NbMn5O12 (space group Cm, No. 8) / ML-DFT (r2SCAN) / ΔHf: -2.08 eV atom⁻¹
Ga7In8 (space group Fmmm, No. 69), (311)-oriented surface / ML-DFT (r2SCAN) / WF: 4.02 eV
cubic NaF(100)/B1 LiF(100) heterojunction, coincidence cell 2 / ML-r²SCAN+rVV10 with HSE06 band edges / valence band offset of NaF with respect to LiF: 0.52 eV
La7Cu3 (space group P63mc) / ML-DFT (r2SCAN) / modulus of rigidity (G): 11.5 GPa
Cu2ThGe2 (space group I4/mmm, No. 139) / ML-r²SCAN, quasi-harmonic to first order / r2SCAN-calculated average linear thermal expansivity at room temperature: 13.1 ppm/K
Sc2PtPdRu2Ti2 (space group P-4m2, No. 115) / ML-DFT (r2SCAN) / estimated VBM–CBM gap: 0.00 eV
amorphous P60Ti40 oxide / ML-r²SCAN+rVV10 (remark: a learned potential made the glass) / Young's modulus (Y): 67 GPa
ordered Ba0.25Ca0.75Se (space group Pm-3m, No. 221) / ML-DFT (r2SCAN) / directionally averaged lattice thermal conductivity κl at room temperature for a monoisotopic composition (Peierls–Boltzmann equation, r2SCAN): 5.0 W/mK